Machine-learning estimates, not calculations

At the ML-predicted r2SCAN+rVV10 level, P4/mmm MnPt(001) on Fd-3m LaPt2(111) shows a work per unit area to separate the interface into two free surfaces of 3 J/m2.
According to ML-predicted r2SCAN+rVV10, Ti<sub>3</sub>AlC (111) [Pm-3m] grown on VB (010) [Cmcm] has a work per unit area to separate the interface into two free surfaces of 5.2 J/m2.
According to ML-predicted r2SCAN+rVV10, an Y (0001)/C-terminated ζ-Fe2N-type W<sub>2</sub>C (110) stack (remark: this method has passed no lab check, and failed one on pairs that react) has a reversible work per unit area to separate the interface into two free surfaces of 3.9 J/m2.
According to ML-predicted r2SCAN+rVV10, Ni<sub>2</sub>Si (001) [Pnma] grown on MoC (10-10) [P-6m2] has a work per unit area to separate the interface into two free surfaces of 4.2 J/m2.
At the ML-predicted r2SCAN+rVV10 level, Pm-3m RuAl(110) on Fd-3m NdMg2(100) shows a work per unit area to separate the interface into two free surfaces of 3 J/m2.
According to ML-predicted r2SCAN+rVV10, LaCu<sub>2</sub> (10-11) [P6/mmm] grown on Mg (10-10) [P6<sub>3</sub>/mmc] has a work per unit area to separate the interface into two free surfaces of 1.8 J/m2.
According to ML-predicted r2SCAN+rVV10, a K (110)/CrB-type YSi (111) stack (remark: this method has passed no lab check, and failed one on pairs that react) has a reversible work per unit area to separate the interface into two free surfaces of 0.6 J/m2.
At the ML-predicted r2SCAN+rVV10 level, Cd (0001) [P6<sub>3</sub>/mmc] grown on Ga<sub>2</sub>Se<sub>3</sub> (010) [Cc] (remark: this method failed a lab check: work of separation) shows a work per unit area to separate the interface into two free surfaces of 0.6 J/m2.
According to ML-predicted r2SCAN+rVV10, Y<sub>2</sub>C<sub>3</sub> (100) [I-43d] grown on YB<sub>2</sub> (11-20) [P6/mmm] has a work per unit area to separate the interface into two free surfaces of 1.7 J/m2.
At the ML-predicted r2SCAN+rVV10 level, W (110) [Im-3m] grown on La (0001) [P6<sub>3</sub>/mmc] shows a work per unit area to separate the interface into two free surfaces of 3.2 J/m2.
At the ML-predicted r2SCAN+rVV10 level, Fd-3m Pd13Te3(111) on Pm-3m PdCu3(111) shows a work per unit area to separate the interface into two free surfaces of 2.9 J/m2.
According to ML-predicted r2SCAN+rVV10, LiTl (110) [Pm-3m] grown on Zr<sub>3</sub>Al<sub>3</sub>C<sub>5</sub> (0001) [P6<sub>3</sub>/mmc] has a work per unit area to separate the interface into two free surfaces of 1.5 J/m2.